According to ML-r²SCAN, YOF in P21/c has a direction-averaged coefficient of linear thermal expansion (CLTE) at 300 K of 8.2 ppm/K.
At the ML-r²SCAN level, Cu2Bi4P4O5 in Pm-3m shows a direction-averaged coefficient of linear thermal expansion (CLTE) at 300 K of 12.3 ppm/K.
According to ML-r²SCAN, quasi-harmonic to first order, CaB2TeO6 in P21/c has a direction-averaged linear expansion coefficient α_L(300 K) computed with the r2SCAN functional of 8.7 ppm/K.
According to ML-r²SCAN, quasi-harmonic to first order, VSn3W3Au8 in Fm-3m has a direction-averaged linear expansion coefficient α_L(300 K) computed with the r2SCAN functional of 14.3 ppm/K.
According to ML-r²SCAN+rVV10, Zn3AsTe2 in P-6m2 has a direction-averaged coefficient of linear thermal expansion (CLTE) at 300 K of 9.5 ppm/K.
At the ML-r²SCAN, quasi-harmonic to first order level, SrV2O4 in P21/c shows a direction-averaged linear expansion coefficient α_L(300 K) computed with the r2SCAN functional of 8.5 ppm/K.
According to ML-r²SCAN, quasi-harmonic to first order, Be5Ga3Fe9Si9 in P3m1 has a direction-averaged linear expansion coefficient α_L(300 K) computed with the r2SCAN functional of 9.0 ppm/K.
According to ML-r²SCAN, quasi-harmonic to first order, Co2TeS6 in P42/mnm has a direction-averaged linear expansion coefficient α_L(300 K) computed with the r2SCAN functional of 9.2 ppm/K.
At the ML-r²SCAN, quasi-harmonic to first order level, Y2Ta2C3 in C2/m shows a direction-averaged linear expansion coefficient α_L(300 K) computed with the r2SCAN functional of 5.6 ppm/K.
According to ML-r²SCAN, quasi-harmonic to first order, YTa3N6 in P21/m has a direction-averaged linear expansion coefficient α_L(300 K) computed with the r2SCAN functional of 8.8 ppm/K.
At the ML-r²SCAN, quasi-harmonic to first order level, NbO in P63/mmc shows a direction-averaged linear expansion coefficient α_L(300 K) computed with the r2SCAN functional of 6.3 ppm/K.
According to ML-r²SCAN, quasi-harmonic to first order, OsCoB2 in Pmmn has a direction-averaged linear expansion coefficient α_L(300 K) computed with the r2SCAN functional of 6.4 ppm/K.
According to ML-r²SCAN, Mg12VCrGa9Pt17 in P4/mmm has a direction-averaged coefficient of linear thermal expansion (CLTE) at 300 K of 13.1 ppm/K.
According to ML-r²SCAN+U, Mg3(BO3)2 in Pnnm has a direction-averaged coefficient of linear thermal expansion (CLTE) at 300 K of 9.9 ppm/K.
According to ML-r²SCAN, ordered CdIn0.5Ga0.5AgPo3 in P4mm has a direction-averaged coefficient of linear thermal expansion (CLTE) at 300 K of 8.6 ppm/K.
According to ML-r²SCAN, ordered InSb0.125As0.875 in F-43m has a direction-averaged coefficient of linear thermal expansion (CLTE) at 300 K of 5.7 ppm/K.